About these data: all values are estimated by a machine-learned model of the named method and are neither calculated nor measured. Some random noise has been added.

With exchange and correlation described by ML-predicted r2SCAN, the impurity-modified work of separation for an overlayer of Ag(111) on C-ended WC(0001) (tungsten carbide structure) with 11.7 atoms of H per square nanometre at the buried interface (remark: not checked against measurements) is about 0.5 J/m2.
We consider the first-neighbour pair formed by the As_Te substitutional defect and a single H interstitial in zinc-blende ZnTe (remark: all defects neutral), for which the ML-predicted HSE06 pair binding energy is about 2.32 eV.
With exchange and correlation described by ML-predicted HSE06, the complex binding energy (sum of the two neutral formation energies minus that of the neutral pair) for one F atom in place of a host O atom next to interstitial B in ZrSiO4 is -0.7 eV.
For CoSi(110) (FeSi structure) coated with Au(111), with Cr at 3/4 monolayer coverage at the boundary (remark: not checked against measurements), ML-predicted r2SCAN gives the relaxed work of adhesion as 2.57 J/m2.
The ML-predicted HSE06 functional places the pairing energy (isolated neutral defects minus neutral pair, positive if bound) for a complex of a single Li adatom and Br occupying one S site at nearest-neighbour separation in monolayer WS2 at 0.8 eV.
In the ML-predicted r2SCAN description of one N atom in an interstitial position at the interface that Si(111) forms with TiB2 (remark: an idealized interface), the segregation energy is about -2.7 eV.
The pair binding energy that ML-predicted HSE06 assigns to wurtzite ZnO with a single C atom replacing O sitting right next to substitutional C on the Zn site (remark: all defects neutral) is about 3.4 eV.
The ML-predicted r2SCAN functional places the minimum segregation energy (interface minus semiconductor interior, at the most favourable site) for an interface between Ca5Ge3 and SiGe(110) containing an extra Ru atom between lattice sites (remark: an idealized interface) at -1.7 eV.
According to ML-predicted r2SCAN, the solute segregation energy (energy with the dopant at its preferred interface site less that with it in the semiconductor) for the Ni2Ge/Ge(001) interface with C substituting for Ge (remark: an idealized interface) equals -1.2 eV.
As for the Ag_i defect where Au2Ga (relaxed from COD 1510410) meets Si(110) (remark: an idealized interface), the interfacial dopant segregation energy with ML-predicted r2SCAN comes out at about -2.2 eV.
As for the Cu(111)/MoO3(100) (molybdite structure) interface with 8.1 atoms of Cl per square nanometre (remark: this method failed a lab check: a work of adhesion's change between two substrates), the relaxed adhesion energy (work per area to split the interface, minimized over which surface keeps the impurity) with ML-predicted r2SCAN+rVV10 comes out at 0.5 J/m2.
Entry for the 1NN complex of one Au atom in place of a host Ge atom with a vacancy left by a missing Ge atom in SiGe (F-43m): ML-predicted HSE06 binding energy (drop in energy from two distant neutral defects to one neutral pair) = 1.0 eV.
Applied to interstitial Nb adjacent to an interstitial Ta atom in In0.5Ga0.5As, with In and Ga in alternate (001) planes (the real alloy is mostly random), ML-predicted HSE06 gives the neutral-pair binding energy as 1.20 eV.
Based on ML-predicted r2SCAN, the best-site segregation energy for substitutional Mg on the Si site at the junction of Ti (hcp) and Si(110) (remark: an idealized interface) is estimated at about -3.6 eV.
For reference, the ML-predicted HSE06 pair binding energy (neutral charge states, negative if unbound) for the nearest-neighbour configuration of an extra Zn atom between lattice sites and interstitial H in WSe2 (P63/mmc) is about 1.1 eV.
Method: ML-predicted HSE06; property: binding energy (separated minus paired, all defects neutral); structure: Sc substituting for Si and an interstitial Na atom in adjacent positions in the SiGe, ordered as zinc blende (the real alloy is random) lattice; value: about 1.60 eV.
Question: For the nearest-neighbour pair of substitutional vanadium on the Si site and Sr occupying one Si site in Si (Fd-3m) (remark: all defects neutral), what is the defect-defect binding energy in ML-predicted HSE06? Answer: 3.37 eV.
For a complex of Ge on the Zr sublattice and Mg substituting for Si at nearest-neighbour separation in zircon, ZrSiO4, ML-predicted HSE06 gives the binding energy (energy released when two neutral defects form a neutral pair) as 0.7 eV.
